Machine-learning estimates, not calculations

{"compound": "tetragonal RbN₃(100)/orthorhombic CuSbS₂(001) interface", "method": "estimated r²SCAN+rVV10", "W_sep [J/m2]": 0.41}